Estimated by a model fitted to DFT

At the ML-estimated r²SCAN+rVV10 level, the interface between TiAl(101) and B-ended aluminium diboride-structured YB2(0001) (remark: this method has passed no lab check, and failed one on pairs that react) shows a work of separation W_sep of 5.78 J/m². At the ML-estimated r²SCAN+rVV10 level, a BaZrO3(100) (Pm-3m)/SrSnO3(010) (Pnma) junction shows a work of separation W_sep of 2.75 J/m².